Compound & Space group & Theory & VLT (10 nm film) [%] \\
\hline
TmAsSe & P-3m1 & ML-r²SCAN & 47.3 \\
Sn7SrY2 & No. 65 & ML-r²SCAN & 21.8 \\